# Output of a DFT surrogate for known or invented materials (not simulated directly)

[ML-r2SCAN+rVV10 with HSE06 band edges] Pbam Bi₂Al₄O₉ (010) on top of F4̄3m CdS (111)B, fit 2: hole barrier from the film into the substrate = -1.05 eV
[ML-r2SCAN+rVV10] Mg₆Pt₅ (I4/mmm): bulk modulus K = 115 GPa
[ML-HSE06 + spin-orbit coupling] In0.25Ga0.75Sb/In0.25Al0.1875Ga0.5625Sb on GaSb(110) (remark: this method failed a lab check): hole barrier from the first layer into the second layer = 0.08 eV
[ML-r²SCAN] TiGe₇O₁₆ (Cmmm): CBM effective mass = 0.78 m_0
[ML-r2SCAN+rVV10 with HSE06 band edges] Pb (111)/PbI₂ monolayer (remark: this method failed a lab check): n-SBH = -0.30 eV
[ML-r²SCAN] Ba₁₁Co₅₆Fe₁₉Ni₁₄ glass (remark: a learned potential made the glass): density (d) = 7.38 g cm⁻³
[ML-HSE] RbNaTa15Al2Ge5 (P-4): estimated VBM–CBM gap = 0.00 eV
[ML-HSE06 + spin-orbit coupling] Ga₀.₆₂₅Al₀.₃₇₅As/Mg₀.₈₇₅Hg₀.₁₂₅S heterojunction on a (001) Ge substrate (remark: this method failed a lab check): hole barrier from the first layer into the second layer = 1.95 eV
[ML-HSE] layered perovskite Pr₂Ti₂O₇: ε_inf = 4.81
[ML-r²SCAN] Co₃Sn₂Si (P1): bulk modulus K = 140 GPa
[ML-r2SCAN+rVV10] YTm₃B₂Br₃Cl₃O₆ (P3m1): average LTC at room temperature excluding isotope scattering, from r2SCAN Boltzmann transport calculations = 3.22 W/m-K
[ML-r2SCAN+rVV10] amorphous Ti₀.₇₄Hf₀.₂₆O₂ (remark: a learned potential made the glass): ΔE_f = -3.42 eV atom⁻¹
[ML-r²SCAN] (101̄) LiWO₃ surface (P2₁/c): DFT-r2SCAN H₂O adsorption energy = -1.05 eV
[ML-HSE06 + spin-orbit coupling] Si0.15625Ge0.84375/In0.625Al0.375As0.1875P0.8125 on Si0.75Ge0.25(001) (remark: this method failed a lab check): electron barrier from the first layer into the second layer = 0.05 eV
[ML-r²SCAN] face-centered cubic Pd, rhodium dissolved at low concentration: solution energy relative to the elemental solute = 0.22 eV
[ML-r²SCAN] (111) PtNi₇ surface (Fm3̄m): adsorption energy E_ads of H at the r2SCAN level = -0.65 eV